README: all listed values are machine-learned estimates of what the stated method would give and should not be cited as calculations or measurements. Some random noise has been added.

The entry for the Nb_i defect sitting between the Pt film and the Si (111) surface (remark: an idealized interface) records the surrogate DFT-r2SCAN segregation energy (final minus initial energy as the dopant leaves the semiconductor interior for the best interface site) as about -2.3 eV.
Next is Li on B's site next to interstitial Zr in h-BN (P63/mmc), where surrogate DFT-HSE06 puts the binding energy (positive if they attract) (between neutral defects) at 7.67 eV.
Modelling the (C_{O} + Y_{Zr}) complex in HfZrO4 (Pc, an ordered alloy) with surrogate DFT-HSE06, one finds that the pair binding energy for neutral pair from neutral constituents (> 0 is attractive) is 1.1 eV.
The short answer is that the surrogate DFT-r2SCAN best-site segregation energy for N at a site normally held by Ge sitting between the PdCu film and the Ge (100) surface (remark: an idealized interface) is -1.63 eV.
We report the surrogate DFT-HSE06 binding energy (positive if they attract) (between neutral defects) for a Ta_i-C_Te pair in cadmium telluride (CdTe) as 3.7 eV.
Surrogate DFT-HSE06 pairing energy (neutral pair from neutral constituents, isolated defects minus complex) for Ca on B's site next to Fe on B's site in BN (F-43m): 0.4 eV.
For the Pd (001)-on-VB (101) (CrB structure) interface carrying 10.4 atoms/nm² of Mg (remark: not checked against measurements), the interfacial work of separation (both surfaces relaxed, impurity retained by the one that binds it more strongly) expected from surrogate DFT-r2SCAN is 2.3 J m⁻².
When a defect pair in 1L-WS2 with substitutional Mn on the W site next to substitutional Zr on the W site (remark: all defects neutral) is treated with surrogate DFT-HSE06, the binding energy is 1.2 eV.
With the surrogate DFT-HSE06 functional, the binding energy (positive if bound) for neutral pair from neutral constituents for F incorporated on the Si sublattice complexed with C incorporated on the Si sublattice (FSi–CSi) in zinc blende SiGe (F-43m, No. 216, an ordered alloy) works out to about -0.2 eV.
Question: For the chromium-hydrogen pair (Crᵢ–Hᵢ) in 2H-tungsten diselenide (P6₃/mmc), what is the binding energy (positive if they attract) (between neutral defects) in surrogate DFT-HSE06? Answer: 0.7 eV.
According to surrogate DFT-r2SCAN, the relaxed work of adhesion for Pd2Si (11-21) (Fe2P structure) coated with Ir (111), with 9.4e14 S atoms per square centimetre at the boundary (remark: not checked against measurements) equals 0.69 J m⁻².
Next is Sb on the Si sublattice at the plane of contact between Mg2La (relaxed from COD 2206344) and Si (111) (remark: an idealized interface), where surrogate DFT-r2SCAN puts the interfacial segregation energy at -1.9 eV.
Modelling the Sr_Si–Re_Si pair in Si with surrogate DFT-HSE06, one finds that the binding energy (positive if they attract) (between neutral defects) is 2.0 eV.
